# Properties predicted by machine learning for possibly hypothetical materials

[ML-r2SCAN+rVV10] Fe4NaK3Se8 (Pm, #6): energy of the lowest non-ferromagnetic order relative to the ferromagnetic state = -425 meV per magnetic atom
[ML-HSE06] BaMn6Si3Al6O24F2 (P3m1, #156): αe = 43.7 Å³ per formula unit
[ML-r2SCAN] Ca2Ir2ZnAl3 (Cm): interband contribution to ε2 at 0.5 eV = 60
[ML-r2SCAN+U shifted to the HSE06 gap] pyroxene MnNaGe2O6: birefringence Δn at long wavelengths = 0.101
[ML-r2SCAN+U] BaGd2Mn2O7 (P42/mnm): average interband ε₂ between 800 and 2500 nm = 4.9
[ML-r2SCAN and r2SCAN+rVV10] uranium(VI) oxide (UO3) (Cm, #8): αe = 7.9 Å³ per formula unit
[ML-r2SCAN] ZnRh4Nb5 (P4/mmm, #123): energy of the lowest-lying plasmon = 12.1 eV
[ML-r2SCAN+rVV10 shifted to the HSE06 gap] AgSe6Cl2 (C2, #5): birefringence Δn at long wavelengths = 0.88
[ML-HSE06] Ta4Ti5Cu2O21 (C2, #5): atomic volume = 11.9 A^3/atom
[ML-HSE06] Al15Ba6Li11As4Se8S20 (P-42m, #111): estimated Eg^SOC = 2.79 eV
[ML-r2SCAN + SOC] TcZnO4Br (C2/m, #12): spin-splitting energy ΔE (VB) = 0.00 meV
[ML-r2SCAN+rVV10 with HSE06 band edges] AlB2-type YSi2 (10-10) contact on PbFCl-type BaHCl (001) (remark: this method failed a lab check): barrier height ΦBp = 2.29 eV
[ML-r2SCAN+rVV10] TiSi (001) (FeB type) with a Pt (001) overlayer (remark: this method failed a lab check): adhesion work (no more than twice the surface energy of the metal) = 4.81 J/m^2
[ML-r2SCAN+rVV10] USr2K3Se6 (C2/m, #12): ρ = 4.48 g/cc
[ML-HSE06 + SOC] InAs/In0.375Ga0.625As0.75Sb0.25 on a (001) AlAs substrate: estimated Eg(In0.375Ga0.625As0.75Sb0.25) = 0.508 eV
[ML-r2SCAN+rVV10 with HSE06 band edges] trigonal MgCl2 (0001)/hexagonal CaAgAs (10-10) heterojunction: conduction-band edge of MgCl2 above that of CaAgAs = 0.88 eV
[ML-r2SCAN] SrNb2Ru2 (I4/mmm): solar absorptance of an opaque sample = 48.4 %
[ML-HSE06 + SOC] GaAs/GaP on a (001) GaAs substrate: estimated Eg(GaP) = 1.56 eV
[ML-r2SCAN] ZnAg4Sr2Si3 (P-4m2, #115): transverse contraction ratio = 0.311
[ML-r2SCAN+rVV10 shifted to the HSE06 gap] Bi3ZnAl2H6Cl11 (P1, #1): birefringence (λ = 589 nm) = 0.083
[ML-r2SCAN+rVV10, against HSE06's band edges] Ag2S3 (Fdd2, #43), Ta at the S position: depth ΔE of the deepest defect level from the closer of Ec and Ev = 0.66 eV
[ML-r2SCAN+U] RaYCo2O5 (P1): d(log moment)/d(log volume) = 0.20
[ML-r2SCAN+rVV10 and r2SCAN] Ba4TeS3 (Cmmm, #65): total IR intensity = 2576 km/mol
[ML-HSE06 + SOC] In0.25Ga0.75As0.0625Sb0.9375/Al0.1875Ga0.8125Sb on In0.6875Al0.3125As(001): estimated Eg(Al0.1875Ga0.8125Sb) = 0.84 eV